The following values are all machine-learning estimates of the named functional's results, rather than calculations or measurements. Some random noise has been added.

The ML-HSE06 functional places the binding energy for the nearest-neighbour configuration of an extra Mo atom between lattice sites and a single Se atom replacing O in SnO2 (P42/mnm) (remark: all defects neutral) at 0.47 eV.
[ML-HSE06] The pairing energy (isolated neutral defects minus neutral pair, positive if bound) for a complex of an interstitial Cr atom and Bi occupying one Si site at nearest-neighbour separation in SiC (F-43m) is 0.7 eV.
For a defect pair in GaAs (F-43m) with Li at a site normally held by Ga next to Be at a site normally held by Ga, ML-HSE06 gives the defect binding energy (pair and separate parts all uncharged, positive means bound) as 0.8 eV.
As for the As-on-C substitution and the In_Si substitutional defect on neighbouring sites in 4H-SiC, the binding energy (drop in energy from two distant neutral defects to one neutral pair) with ML-HSE06 comes out at about 2.32 eV.
The value we adopt for the ML-HSE06 neutral-state binding energy of Au substituting for La with an interstitial Co atom as its nearest neighbour in rhombohedral LaAlO3 is about 5.3 eV.
[ML-HSE06] The pair stabilization energy (energy saved by combining two neutral defects into a neutral complex) for the Ga-on-Hf substitution as a nearest neighbour of substitutional Y on the Hf site in HfZrO4 (Pc) is 0.64 eV.
The ML-HSE06 number for the pair stabilization energy (energy saved by combining two neutral defects into a neutral complex) of substitutional Ba on the Zr site and an interstitial Pd atom on neighbouring sites in monoclinic ZrO2 is 5.17 eV.
Entry for As on the Hf sublattice and the Ba-on-Hf substitution on neighbouring sites in polar orthorhombic HfO2: ML-HSE06 binding energy (separated minus paired, all defects neutral) = about 5.3 eV.
ML-HSE06 neutral-state binding energy for a defect pair in GeO2 (P42/mnm) with substitutional Bi on the Ge site next to the Nb_i defect: about 0.8 eV.
The value we adopt for the ML-HSE06 neutral-pair binding energy (positive when the pair is more stable than its separate neutral parts) of an interstitial Ag atom and O at an interstitial site on neighbouring sites in ZnTe (F-43m) is 1.22 eV.
For ZnO containing interstitial Mo and interstitial Co as nearest neighbours, the ML-HSE06 binding energy (cost of moving the two defects far apart, all species neutral) is about 2.29 eV.
